Neither calculated nor measured, every value below is a machine-learned model's estimate of what the named method would find. Some random noise has been added.

The ML-estimated r2SCAN relaxed adhesion energy (work per area to split the interface, minimized over which surface keeps the impurity) for CoAl(110)/B-ended ScB2(0001) (aluminium diboride structure) with 14.1 atoms/nm² of S between film and substrate (remark: not checked against measurements) is about 2.3 J/m2.
Turning to Pt(001) on In2O3(0001) (corundum structure) with 10.8 atoms/nm² of C trapped beneath the film (remark: not checked against measurements), the ML-estimated r2SCAN relaxed work of separation (impurity left on the energetically preferred surface) amounts to 1.1 J/m2.
The value we adopt for the ML-estimated r2SCAN+rVV10 interfacial work of separation (both surfaces relaxed, impurity retained by the one that binds it more strongly) of Ta(110) bonded to MoN(10-10) (δ-MoN structure) with O at 0.44 monolayer coverage in between (remark: this method has passed no lab check, and failed one on pairs that react) is about 2.29 J/m2.
Within the ML-estimated r2SCAN approximation, the work of separation for Cu3Au(111) on rutile-type IrO2(110) with 0.40 ML of Cl where the two meet (remark: not checked against measurements) takes the value 0.2 J/m².
For an interface holding 0.33 ML of B between Pd(111) and rock salt-type NbN(001) (remark: this method has passed no lab check, and failed one on pairs that react), the relaxed separation work (lower of the values for leaving the impurity on the film or on the substrate) at the ML-estimated r2SCAN+rVV10 level of theory is 2.6 J/m².
Note that the ML-estimated r2SCAN+rVV10 relaxed work of separation (cost per unit area of detaching the film, with the impurity on the more favourable face) for TiO2-ended SrTiO3(001) (cubic perovskite structure) coated with Ni(001), with C impurities at 1.3e15 cm⁻² at the boundary (remark: this method failed a lab check: a work of adhesion's change between two substrates) is about 0.9 J/m².
If you need the relaxed separation work for the Sn(100)/LiTaO3(11-20) (lithium niobate structure) interface with Si at 2.5 atoms per nm² (remark: not checked against measurements), ML-estimated r2SCAN gives 0.44 J/m2.
Note that the ML-estimated r2SCAN+rVV10 relaxed work of adhesion for Ir(111) bonded to B-ended TiB2(0001) (aluminium diboride structure) with B at a dose of 1.1e15 cm^-2 in between (remark: this method has passed no lab check, and failed one on pairs that react) is 4.3 J/m2.
Evaluating the film-substrate work of separation (including relaxation, with the impurity remaining on the surface where it is more stable) for Co(0001) bonded to X1 oxyorthosilicate-type La2SiO5(100) with Cl at an areal density of 3.8 nm^-2 in between (remark: not checked against measurements) with ML-estimated r2SCAN gives about 0.22 J/m2.
Based on ML-estimated r2SCAN+rVV10, the work of separation after relaxation for the Rh(111)/O-ended delafossite-type PdCoO2(0001) boundary decorated with B at 12.5 atoms per nm² (remark: this method has passed no lab check, and failed one on pairs that react) is estimated at about 4.6 J/m².
Turning to the Ni(111)/ZrO2(001) (baddeleyite structure) stack with a sheet density of 1.1e15 C atoms per cm² between the layers (remark: this method failed a lab check: a work of adhesion's change between two substrates), the ML-estimated r2SCAN+rVV10 relaxed separation work (lower of the values for leaving the impurity on the film or on the substrate) amounts to 0.9 J/m².
Q: What is the ML-estimated r2SCAN relaxed adhesion energy (work per area to split the interface, minimized over which surface keeps the impurity) for the Fe(110)-on-Pt-ended delafossite-type PtCoO2(0001) interface carrying 4.4e14 atoms/cm² of S (remark: not checked against measurements)? A: 3.27 J/m².
For Sr(111) in contact with anti-CdI2-type Ta2C(01-11) across an interface containing F at a coverage of 1.44 ML (remark: this method has passed no lab check, and failed one on pairs that react), we find the ML-estimated r2SCAN+rVV10 relaxed separation energy per unit area to be 1.59 J/m².
ML-estimated r2SCAN+rVV10 predicts the relaxed work of separation (cost per unit area of detaching the film, with the impurity on the more favourable face) for Mo(110) on Si-ended CoSi(111) (FeSi structure) with B at 0.36 monolayer coverage between them (remark: this method has passed no lab check, and failed one on pairs that react) to be 4.4 J/m2.
Result for TiAl(101) on Ti-ended Mn5Si3-type Ti5Si3(10-11) with Cr at an areal density of 12.3 nm^-2 trapped beneath the film (remark: not checked against measurements), ML-estimated r2SCAN level, relaxed interfacial work of separation: 3.79 J/m².
The table lists the ML-estimated r2SCAN relaxed adhesion energy (work per area to split the interface, minimized over which surface keeps the impurity) for TiAl(101) on Hf-ended orthorhombic perovskite-type SrHfO3(101) with 0.60 ML of Cl trapped beneath the film (remark: not checked against measurements) as about 0.25 J/m2.
